FeSi2Y2 (ML-estimated hardness: 32.6 GPa)

CaSe2 (ML-estimated hardness: 2.43 GPa)

Nb0.8Ta0.2C0.93 (ML-estimated hardness: 15.1 GPa)

MgAu5 (ML-estimated hardness: 3.12 GPa)